{"compound": "Ti2Ga on AlGaN2(0001)", "method": "ML-r2SCAN meta-GGA", "interface energy [J/m²]": -0.62}
{"compound": "CaSO₄(001) [Cmcm] on a TlI(010) [Cmcm] substrate", "method": "ML-r2SCAN+rVV10", "remark": "this method failed a lab check", "work of separation [J/m²]": 0.31}